Machine-learning estimates, not calculations

Tl(0001) on ZrO2(101) (tetragonal zirconia structure); estimated r²SCAN+rVV10 (remark: this method failed a lab check: a work of adhesion's change between two substrates); work of separation 0.49 J/m²
CeO2(111) (Fm-3m) with a Nb3Au(111) (Pm-3n) overlayer; estimated r²SCAN+rVV10 (remark: this method failed a lab check: work of separation); work of separation 2.53 J/m²
C49-structured HfSi2(111) covered by V(110); estimated r²SCAN+rVV10 (remark: this method has passed no lab check, and failed one on pairs that react); work of separation 4.55 J/m²
Pnma ZrPtGe(100) on Fm-3m YP(100); estimated r²SCAN+rVV10; work of separation 2.29 J/m²